Machine-learning estimates, not calculations

Calculations on ThP(100) on an AuSn(101̄1) substrate with estimated r²SCAN+rVV10 yield a work of separation of 1.62 J/m^2.
With estimated r²SCAN+rVV10, we obtain for IrO₂(110) on a HoS(100) substrate a work of separation of 3.1 J/m^2.
Calculations on ScSi(010) on a RuO₂(100) substrate with estimated r²SCAN+rVV10 yield a work of separation of 3.53 J/m^2.
With estimated r²SCAN+rVV10, we obtain for SmRh(111) on an Y₂C(0001) substrate a work of separation of 2.74 J/m^2.
With estimated r²SCAN+rVV10, we obtain for Zr₂InN(0001) on a LiAlSi(110) substrate (remark: this method failed a lab check: work of separation) a work of separation of 2.93 J/m^2.
Calculations on Ru(0001) on an Y₂C(0001) substrate with estimated r²SCAN+rVV10 yield a work of separation of 3.66 J/m^2.
Calculations on Cmcm AgCuS(001) on I41/amd BaCu2O2(112) with estimated r²SCAN+rVV10 yield a work of separation of 1.29 J/m^2.
Calculations on P42/n Zr3Ge(100) on Pnma Ru2Si(010) with estimated r²SCAN+rVV10 yield a work of separation of 4.09 J/m^2.
Calculations on Y₃Ge₅(010) on a HoHg(100) substrate with estimated r²SCAN+rVV10 yield a work of separation of 2.36 J/m^2.
Calculations on P4/mbm Hf3Ge2(110) on I4/mmm NbGa3(101) with estimated r²SCAN+rVV10 yield a work of separation of 3.68 J/m^2.
With estimated r²SCAN+rVV10, we obtain for Ca₂Ge(001) on a KH(100) substrate a work of separation of 0.57 J/m^2.
Calculations on Sc₃InN(100) on a Si(100) substrate with estimated r²SCAN+rVV10 (remark: this method failed a lab check: work of separation) yield a work of separation of 2.54 J/m^2.
Calculations on GaGeTe(0001) on an As₂Te₃(100) substrate with estimated r²SCAN+rVV10 yield a work of separation of 0.19 J/m^2.
Calculations on YCo₅(0001) on a RbPrSe₂(101̄4) substrate with estimated r²SCAN+rVV10 (remark: this method failed a lab check: work of separation) yield a work of separation of 1.49 J/m^2.
With estimated r²SCAN+rVV10, we obtain for YRh₂(111) on a TmOI(001) substrate (remark: this method failed a lab check: work of separation) a work of separation of 1.05 J/m^2.
With estimated r²SCAN+rVV10, we obtain for CuAu(001) on a Co₂MnSi(110) substrate a work of separation of 3.43 J/m^2.
Calculations on Hf(0001) on a Li₂SiO₃(100) (lithium metasilicate structure) substrate with estimated r²SCAN+rVV10 (remark: this method failed a lab check: a work of adhesion's change between two substrates) yield a work of separation of 0.97 J/m^2.
With estimated r²SCAN+rVV10, we obtain for YCu₅(0001) on an YbPd(111) substrate a work of separation of 3.27 J/m^2.
With estimated r²SCAN+rVV10, we obtain for C2/c BiO2(001) on Fm-3m CdF2(111) a work of separation of 0.79 J/m^2.
Calculations on MoB₂(101̄4) on a Nb₂AlC(0001) substrate with estimated r²SCAN+rVV10 yield a work of separation of 5.1 J/m^2.
Calculations on NdCd(110) on a Sr₂PdO₃(001) substrate with estimated r²SCAN+rVV10 (remark: this method failed a lab check: work of separation) yield a work of separation of 1.47 J/m^2.
With estimated r²SCAN+rVV10, we obtain for K₂SiF₆(111) on a CaPtF₆(011̄2) substrate a work of separation of 0.25 J/m^2.
Calculations on YH₂(111) on a Ti₅Al₂C₃(0001) substrate with estimated r²SCAN+rVV10 yield a work of separation of 2.28 J/m^2.
Calculations on YSe(100) on a β-W(100) substrate with estimated r²SCAN+rVV10 yield a work of separation of 2.19 J/m^2.